As4KN3O6(10-10) slab (P6/mmm, no. 191), from the bulk band edges; ML-r2SCAN meta-GGA; ionization energy 5.0 eV
Mg2O4Si(211) slab (I-42d, no. 122), from the bulk band edges; ML-r2SCAN meta-GGA; ionization energy 7.6 eV